Machine-learning estimates, not calculations

4H-SiC, Si vacancy adjacent to Si-site P / ML-predicted DFT-HSE06 / binding energy Eb (Fermi energy at mid-gap, isolated defects minus complex) 0.66 eV
rutile SnO2 in P42/mnm, No. 136, Sn-site Nb adjacent to Sn-site Ge / estimated DFT-HSE06 / binding energy Eb (Ge_Sn (q = +1) + Nb_Sn (q = +1) -> (Ge_Sn–Nb_Sn) (q = +2), isolated defects minus complex) -0.17 eV
alpha-Al2O3 in R-3c, Ge on Al's site next to W on Al's site / ML-DFT-HSE06 (remark: shallow levels aren't counted) / (+/0) CTL above the VBM 5.07 eV
CuAu-I ordered InGaAs2 in P-4m2, Ta on In's site next to a vacancy of In, an ordered alloy / ML-DFT-HSE06 / binding energy Eb (neutral defects, isolated defects minus complex) 1.61 eV
aluminum arsenide AlAs, N hopping between interstitial positions, q=-3 / ML-estimated DFT-r2SCAN / migration barrier 1.77 eV
zinc-blende SiGe in F-43m, S on Si's site next to interstitial O, an ordered alloy / ML-estimated DFT-HSE06 / binding energy Eb (Fermi energy at the conduction band edge, isolated defects minus complex) 0.51 eV
magnesium oxide MgO, Mg-site Sc adjacent to Mg-site Mn / ML-predicted DFT-HSE06 / binding energy Eb (Mn_Mg (q = -1) + Sc_Mg (q = +1) -> (Mn_Mg–Sc_Mg) (q = 0), isolated defects minus complex) 0.78 eV
diamond-cubic C in Fd-3m, No. 227, Mn hopping between interstitial positions, q=+2 / ML-estimated DFT-r2SCAN / migration barrier 1.97 eV
Si in Fd-3m, Cu migration by the vacancy mechanism, diamond-cubic, on Si's site, paired with a vacancy of Si, charge 0 / ML-estimated DFT-r2SCAN / migration barrier 1.09 eV
monoclinic ZrO2 in P21/c, N on O's site next to interstitial Cu / ML-predicted DFT-HSE06 (remark: shallow levels aren't counted) / (0/2-) CTL above the VBM 4.9 eV
Ge in Fd-3m, Mo migration by the vacancy mechanism, diamond-cubic, on Ge's site, paired with a vacancy of Ge, charge 0 / ML-estimated DFT-r2SCAN / migration barrier 1.53 eV
cubic Y2O3, interstitial O adjacent to the Ni interstitial / ML-predicted DFT-HSE06 / binding energy Eb (Ni_i (q = +2) + O_i (q = +1) -> (Ni_i–O_i) (q = +3), isolated defects minus complex) 0.03 eV
rhombohedral AlLaO3, La vacancy adjacent to Al-site Sn / ML-DFT-HSE06 / binding energy Eb (Sn_Al (q = +1) + V_La (q = 0) -> (Sn_Al–V_La) (q = +1), isolated defects minus complex) 0.28 eV
hafnium zirconium oxide HfZrO4 in Pc, No. 7, Hf-site La adjacent to Hf-site Ga, an ordered alloy / surrogate DFT-HSE06 / binding energy Eb (Ga_Hf (q = 0) + La_Hf (q = 0) -> (Ga_Hf–La_Hf) (q = 0), isolated defects minus complex) 1.11 eV
β-Si3N4 in P63/m, Hf on Si's site next to La on Si's site / estimated DFT-HSE06 / binding energy Eb (neutral defects, isolated defects minus complex) 0.36 eV
indium gallium zinc oxide InGaZnO4 in P2/m, No. 10, Li interstitial adjacent to Ga-site W, an ordered alloy / ML-predicted DFT-HSE06 / binding energy Eb (Fermi energy at the valence band edge, isolated defects minus complex) -0.91 eV